Crystal & Space group & Case & Method & Remark & Result \\
\hline
IrInSn & P4/nmm & (001) slab & ML-RPBE & - & E$_{ad}$ of C using RPBE 4.0 eV \\
In$_{0.8125}$Ga$_{0.1875}$As$_{0.875}$Sb$_{0.125}$/In$_{0.3125}$Ga$_{0.6875}$As$_{0.4375}$Sb$_{0.5625}$ heterojunction, (001) orientation, at the in-plane lattice constant of InAs & - & - & ML-HSE06+SOC & this method failed a lab check & valence band offset ΔE$_v$ (positive if lower in In$_{0.3125}$Ga$_{0.6875}$As$_{0.4375}$Sb$_{0.5625}$) -0.3 eV \\
ordered ZnCoSi$_{0.5}$Sn$_{0.5}$O$_4$ & Imma & (001) slab & ML-r²SCAN+U & - & ionization energy 5.8 eV \\
a-Si$_{0.9}$Ti$_{0.1}$O$_{1.71}$N$_{0.19}$–GaN interface & - & - & ML-r²SCAN with hybrid band edges & a learned potential made the glass; this method failed a lab check & conduction-edge offset (barrier for electrons) 2.7 eV \\
Ba$_3$S$_2$Se & Cc & - & ML-r2SCAN meta-GGA & - & modulus of rigidity 20 GPa \\
H-terminated diamond(111) covered by Hf & - & - & ML-r²SCAN with HSE06 band edges & this method failed a lab check & n-type Schottky barrier height 4.6 eV \\
NbAs$_2$(001) grown on tetragonal GeO$_2$(110), coincidence cell 2 & - & - & ML-r²SCAN+rVV10 & this method failed a lab check & interfacial work of separation 1.9 J m⁻² \\
Fe15Pd40Bi & P1 & - & ML-r2SCAN meta-GGA & - & B$_0$ 176 GPa \\
IrSbP & P2$_1$/c & carbon atom occupying a phosphorus lattice site & ML-HSE06 hybrid DFT & further charges may be stable & trap level E$_t$ − E$_v$ (0/−) 0.0 eV \\
Sr$_3$Y$_2$Sc$_2$N$_2$O$_6$ & P1 & - & ML-HSE06 hybrid DFT & - & estimated energy gap 3.1 eV \\
amorphous Te-Se-Si (31 at.% Se and 25 at.% Si, balance Te) & - & - & ML-r²SCAN with HSE06's shift & a learned potential made the glass; this method failed a lab check & estimated optical gap E$_{opt}$ from Tauc extrapolation 1.2 eV \\
C$_6$H$_4$AsF$_3$N$_2$Se & P$\bar{1}$ & - & ML-HSE06 hybrid DFT & - & estimated energy gap 2.6 eV \\
amorphous Te-Ge-As-Se (33 at.% Ge, 17 at.% As and 6 at.% Se, balance Te) & - & - & ML-HSE06 hybrid DFT & a learned potential made the glass & estimated E$_{gap}$ (excl. tail states) 1.3 eV \\
GaP(110) deposited on Ba$_4$Ta$_2$O$_9$(0001), coincidence cell 2 & - & - & ML-r²SCAN+rVV10 with HSE06 band edges & - & valence band offset ΔE$_v$ (positive if lower in Ba$_4$Ta$_2$O$_9$) 0.5 eV \\
KAlTiO4 & P31c & C on O's site & ML-HSE06 hybrid DFT & further charges may be stable & trap level E$_t$ − E$_v$ (0/−) 3.9 eV \\
TlHgGaF$_6$ & P$\bar{3}$1c & - & ML-r2SCAN meta-GGA & - & formation energy per atom -2.3 eV atom⁻¹ \\
a-HfSiO$_4$ with a crystalline NiW overlayer, with 2 interfacial O atoms per nm² & - & - & ML-r2SCAN meta-GGA & a learned potential made the glass & rigid work of separation 1.7 J m⁻² \\
CuCoMnO$_3$ & R3m & - & ML-HSE06 hybrid DFT & - & estimated energy gap 2.1 eV \\
AuW$_2$N$_3$ & P$\bar{3}$m1 & - & ML-r2SCAN meta-GGA & - & formation energy per atom -0.3 eV atom⁻¹ \\
ZnGaO(BO$_3$) & Pnma & - & ML-HSE06 hybrid DFT & - & estimated energy gap 4.7 eV \\
amorphous silicon boron magnesium sodium oxide (B/(Si+B+Mg+Na) = 0.2, Mg/(Si+B+Mg+Na) = 0.09, Na/(Si+B+Mg+Na) = 0.05) & - & - & ML-r2SCAN meta-GGA & a learned potential made the glass & zero-frequency dielectric constant 4.4 \\
Hf16SiAs7C8 & I4cm & - & ML-r²SCAN+rVV10 & - & modulus of rigidity 123 GPa \\
Y$_4$C$_5$(010) grown on NiCl$_2$(0001) & - & - & ML-r²SCAN+rVV10 & this method failed a lab check & interfacial work of separation 1.2 J m⁻² \\
Ag2HgCd2Ge2Te8 & P-4 & temperature: 300 & ML-r2SCAN meta-GGA & - & lattice contribution to the thermal conductivity at 300 K (directional average, single isotope per element, r2SCAN + BTE) 0.8 W/(m K) \\
CaSiP$_2$ & I$\bar{4}$2d & antisite phosphorus on the calcium sublattice & ML-r²SCAN+rVV10 with HSE06 band edges & further charges may be stable & trap level E$_t$ − E$_v$ (+/0) 0.8 eV \\
a-SiO$_2$/(Ag,Mg)O$_x$/a-HfO$_2$ (Ag:Mg = 50:50 in the interlayer) & - & - & ML-r2SCAN meta-GGA & a learned potential made the glass; this method failed a lab check; the HfO2 is largely crystalline & threshold voltage shift ΔV$_{th}$ -0.79 V \\
Mn10Ga2FeSi5 & P-42m & - & ML-r2SCAN meta-GGA & - & modulus of rigidity 79 GPa \\
GeAsS (2L) & - & - & ML-r²SCAN+rVV10 & this method failed a lab check & work of adhesion 0.26 J m⁻² \\
Sr(CH4OP2)Cl·H2O & C2 & - & ML-HSE06 hybrid DFT & - & optical dielectric constant 2.8 \\
Cr(100) grown on InTaO$_4$(010) & - & - & ML-r²SCAN+rVV10 & this method failed a lab check & interfacial work of separation 2.4 J m⁻² \\
MgGeP$_2$(001) deposited on Ag$_2$SO$_4$(111) & - & - & ML-r²SCAN+rVV10 with HSE06 band edges & - & valence band offset ΔE$_v$ (positive if lower in Ag$_2$SO$_4$) 1.6 eV \\
InAlAs$_2$(001) covered by MgAg & - & - & ML-r2SCAN meta-GGA & - & interface energy 0.4 J m⁻² \\